Machine-learning estimates, not calculations

Nb on the Ga sublattice paired with the O interstitial at nearest-neighbour distance in β-Ga2O3 was studied in ML-estimated HSE06, where its binding energy in the neutral charge state equals 2.44 eV.
Within ML-predicted HSE06, a complex of substitutional P on the Si site and substitutional Ge on the Si site at nearest-neighbour separation in silicon is found to have a binding energy (positive if they attract) (Fermi level at mid-gap) of -0.01 eV.
Within ML-estimated HSE06, the nearest-neighbour pair of W substituting for In and B on the Ga sublattice in InGaZnO4 (P2/m) (an ordered alloy) is found to have a binding energy of the +3 complex of 0.27 eV.
Within surrogate HSE06, As on the N sublattice next to the As_Al substitutional defect in wurtzite AlN is found to have a defect-pair binding energy for As_Al(-2) + As_N(0) → As_Al–As_N(-2) of 1.21 eV.
Within ML-estimated HSE06, the Sr_Ga substitutional defect paired with one Fe atom in place of a host Ga atom at nearest-neighbour distance in wurtzite GaN is found to have an energy gain upon Fe_Ga(0) + Sr_Ga(-1) → Fe_Ga–Sr_Ga(-1) of 0.12 eV.
Within ML-estimated HSE06, a nearest-neighbor pair of a Sc_Hf substitution and I in place of one O atom in hafnon, HfSiO4 is found to have an energy released by the reaction I_O(-1) + Sc_Hf(-1) → I_O–Sc_Hf(-2) of 0.08 eV.
Within ML-predicted HSE06, the S_Se-H_i complex in bulk 2H-WSe2 is found to have a fixed-charge binding energy for S_Se(0) + H_i(+1) → S_Se–H_i(+1) of 0.23 eV.
The Fe_i-Fe_i complex in diamond was studied in ML-estimated HSE06, where its pair binding energy (Fe_i(-1) + Fe_i(0) → Fe_i–Fe_i(-1)) equals 2.04 eV.
Within ML-estimated HSE06, Ge at a site normally held by In immediately neighbouring one Nb atom in place of a host In atom in bixbyite In2O3 (Ia-3) is found to have a Fermi-level-dependent binding energy at the conduction band's bottom of -0.48 eV.
Within ML-predicted HSE06, an Al atom occupying a Si site next to a Cl atom occupying a Si site in 4H-SiC is found to have a charge-conserving binding energy for Al_Si(-1) + Cl_Si(+3) → Al_Si–Cl_Si(+2) of 1.34 eV.
Within ML-estimated HSE06, a Mn atom at an interstitial site beside a Sn atom occupying a La site in rhombohedral LaAlO3 (R-3c) is found to have an energy lowering upon pairing, Sn_La(-1) + Mn_i(0) → Sn_La–Mn_i(-1) of 0.91 eV.
The Be_Al substitutional defect and the Cr_i defect side by side in α-Al2O3 was studied in estimated HSE06, where its pair binding energy at total charge +3 equals 1.46 eV.